Surrogate-model predictions

Q: What does ML-r2SCAN meta-GGA give for migration of the Nb interstitial in GeO₂ in P3₁21, #152 (α-quartz, 2+ charge state)?
A: The migration barrier is 0.81 eV.

Task: estimate the estimated r2SCAN meta-GGA result for migration of the Ni interstitial in Al₂O₃ in R3̄c, #167 (corundum, 1+ charge state).
Answer: migration barrier 2.09 eV

Task: estimate the surrogate r2SCAN meta-GGA result for migration of the Pd interstitial in HfO₂ in P2₁/c, #14 (monoclinic, neutral charge state).
Answer: migration barrier 2.34 eV

Task: estimate the ML-estimated HSE06 hybrid DFT result for migration of the Nb interstitial in ordered Si₀.₅Ge₀.₅ in F4̄3m, #216 (ordered zinc-blende, 1+ charge state).
Answer: migration barrier 1.88 eV

Task: estimate the surrogate HSE06 hybrid DFT result for migration of the Ni interstitial in Y₂O₃ in Ia3̄, #206 (bixbyite, 1+ charge state).
Answer: migration barrier 0.9 eV

Q: What does ML-estimated HSE06 hybrid DFT give for diffusion of the H_C-Vac_C complex in C in Fd3̄m, #227 (diamond-cubic, 1- charge state)?
A: The migration barrier is 4.58 eV.

Task: estimate the estimated r2SCAN meta-GGA result for diffusion of the Zr_N-Vac_N complex in TiN in Fm3̄m, #225 (rock-salt).
Answer: migration barrier 3.74 eV

Task: estimate the estimated r2SCAN meta-GGA result for migration of the Ta interstitial in HfSiO₄ in I4₁/amd, #141 (zircon-type, 3+ charge state).
Answer: migration barrier 0.96 eV